Properties predicted by machine learning for possibly hypothetical materials (not first-principles results).

According to ML-r2SCAN+rVV10, sodium antimonate [R-3] has a cohesive energy of 4.33 eV/atom.
At the ML-r²SCAN level, Cu2Hg4S7SeTlY [C2/c] shows an electron polaron binding of 19 meV.